Rough figures, taken from calculations and perturbed at random.

The approximate hybrid DFT (HSE06) data give the highest saddle-point energy for solute jumps for V_Mg-mediated Cu_Mg diffusion in rocksalt magnesia (-2 charge state, unpaired electrons: 1) (remark: The lowest form has the vacancy as far from the guest as the definition allows, so they may repel, and be kept together only by the definition) as 0.99 eV.
For the binding energy of the complex (energy cost of separating the pair) for Zr_Al^{×} + V_N′ → (Zr_Al–V_N)′ for Al-site Zr next to a N-site vacancy in w-aluminum nitride, the approximate PBE0 value is 3.24 eV.
The highest saddle-point energy for solute jumps that approximate DFT (r2SCAN) assigns to V_Ta-mediated In_Ta diffusion in rocksalt tantalum monocarbide is about 1.9 eV.
When Br dissolved in Al at 550 K is treated with approximate DFT (r2SCAN), the segregation energy at the most favorable site is -2.09 eV.
